According to ML-DFT-r2SCAN, the (01-11) surface of BaMgBiI [P-3m1] has an estimated gap at face of 1.33 eV. At the ML-r²SCAN+U level, NiPbF₄ [P1̄] shows a distance to the next conduction band of its spin of 0.03 eV. At the ML-PBEsol+U level, Zr₃VO₆ [R3̄] shows a strongest infrared line of 427 cm-1. At the ML-DFT-r2SCAN level, GaSiSn [P2₁/c] shows an absorption of a small sphere in water (400 to 700 nm) of 7.94 μm²/μm³.